BiGa2IrO8 (Cmce) by ML-DFT (r2SCAN) → hole eff. mass 3.3 m₀
C22H12Cl2 (P1) by ML-r²SCAN+rVV10 → hole eff. mass 3.5 m₀
SiWCS6O (C2) by ML-DFT (r2SCAN) → hole eff. mass 2.35 m₀
CuNb2F14 (C2) by ML-r²SCAN+rVV10 → hole eff. mass 18.9 m₀
Sr2HfTiAg4S8 (I-42m) by ML-DFT (r2SCAN) → hole eff. mass 0.58 m₀
Mg2Sn3Se5S3 (P2_13) by ML-r²SCAN+rVV10 → hole eff. mass 2.23 m₀
Y2BrCl2 (C2/m) by ML-r²SCAN+rVV10 → hole eff. mass 5.7 m₀
Mg4As2O9 (P2_1) by ML-DFT (r2SCAN) → hole eff. mass 11.6 m₀